Compound	Theory	Remark	Ideal work of separation [J/m²]
film of InGaSb₂(001) [zincblende (100)] on cubic C(100)	ML-r2SCAN+rVV10	this method failed a lab check	2.46
film of MoN(101̄0) on SmSF(001)	ML-r2SCAN+rVV10	this method failed a lab check	1.40
film of SrS(100) on InSbS₃(001)	ML-r2SCAN+rVV10	this method failed a lab check	0.31
film of KCuO₂(110) on FeS₂(100)	ML-r2SCAN+rVV10	this method failed a lab check	0.45
film of Pt(111) on ZnAs(010)	ML-r2SCAN+rVV10	this method failed a lab check	2.49
film of MgO(100) on NdNbO₄(010)	ML-r2SCAN+rVV10	this method failed a lab check	0.89
Pnma SnS(100) on Pmn21 Ag3PS4(010)	ML-r2SCAN+rVV10	this method failed a lab check	0.37
C2/c Y2MoO6(100) on P63mc AlN(11-20)	ML-r2SCAN+rVV10	this method failed a lab check	1.74
film of AuZn(110) on Ca₂Si(100)	ML-r2SCAN+rVV10	this method failed a lab check	1.71
film of OsSi(110) on Ca₂GeO₄(100)	ML-r2SCAN+rVV10	this method failed a lab check	1.33
film of Ru(0001) on LuNiSb(110)	ML-r2SCAN+rVV10	this method failed a lab check	3.42
Cmcm CaSO4(010) on Fm-3m K2Se(110), fit 4	ML-r2SCAN+rVV10	this method failed a lab check	0.48
film of SrO(100) on BaMg₂Sb₂(0001)	ML-r2SCAN+rVV10	this method failed a lab check	0.89
film of ZrS₃(001) on Sr₂Sn(001)	ML-r2SCAN+rVV10	this method failed a lab check	1.14
film of K₂O(111) on RbDyS₂(101̄4)	ML-r2SCAN+rVV10	this method failed a lab check	0.41
film of Ba₂ZrO₄(001) on GdSb(100)	ML-r2SCAN+rVV10	this method failed a lab check	0.83
film of Sr(101̄1) on CaS(100)	ML-r2SCAN+rVV10	this method failed a lab check	0.50
film of TiSe₂(0001) on Ba₂ZrO₄(001)	ML-r2SCAN+rVV10	this method failed a lab check	0.43
film of Nb₅Si₃(110) on SrZrN₂(101̄4)	ML-r2SCAN+rVV10	this method failed a lab check	2.15
film of Y₂C(101̄4) on Cs₂ZrCl₆(111)	ML-r2SCAN+rVV10	this method failed a lab check	0.61
film of ScSi(010) on RbI(110)	ML-r2SCAN+rVV10	this method failed a lab check	0.39
film of CaMgC₂O₆(101̄4) on TiSb₂(101)	ML-r2SCAN+rVV10	this method failed a lab check	0.61
film of BaPdS₂(010) on SnO₂(100)	ML-r2SCAN+rVV10	this method failed a lab check	0.63
film of Ir(100) on Cu₂CdSiTe₄(001)	ML-r2SCAN+rVV10	this method failed a lab check	2.50